Approximate values from a learned model (not first-principles results):

With ML-DFT (r2SCAN), we obtain for the (113) surface of Fe2NbHf (Pmmn) a surface formation energy of 2.28 J m⁻².
Calculations on ZnGeUO6 (P42nm) with ML-DFT (r2SCAN) yield a bulk modulus K of 181 GPa.
Calculations on cubic ZrO2 (111) covered by cubic MgO (100) with ML-r2SCAN+rVV10 with HSE06 band edges yield a valence band offset of MgO with respect to ZrO2 of 0.62 eV.
With ML-r2SCAN+rVV10, we obtain for the hexagonal ThNi2 (0001)/tetragonal TiAl3 (101) interface, fit 4 (remark: this method failed a lab check) an interface separation energy of 4.49 J m⁻².
With ML-DFT (r2SCAN), we obtain for a single Ti ↔ W site swap in W2Ti2C3 (C2/m) (charge: 0) a site-exchange energy for two neighboring atoms of 0.08 eV.
With ML-HSE06 + SOC, we obtain for the MgSe0.8125S0.1875/Al0.125Ga0.875As0.1875Sb0.8125 heterojunction (substrate: InP(001)) (remark: this method failed a lab check) a conduction band offset of Al0.125Ga0.875As0.1875Sb0.8125 with respect to MgS0.1875Se0.8125 of -0.14 eV.
With ML-r2SCAN+rVV10, we obtain for Nb3SbS6 (P-6m2) an estimated electronic band gap of 0.00 eV.
With ML-hybrid DFT (HSE06), we obtain for Va_O^× in TaPO5 (Cc) (in the oxygen-rich limit) a formation energy of 4.23 eV.